crystal	space group	system	theory	result
C2SnN	P63/mmc	(0001) surface	ML-DFT (r2SCAN)	E_vac − EF 4.22 eV
Mg7ScN2	P4/mmm	(001) surface	ML-RPBE	H adsorption energy (RPBE) -0.14 eV